Surrogate-model predictions for real and hypothetical materials (not calculations):

ML-r²SCAN run on Nd2TeMo3O15 (space group P21/c) finished: ionic dielectric constant = 7.0
ML-r²SCAN run on Tb3CuCrS7 (space group P63) finished: ionic dielectric constant = 8.7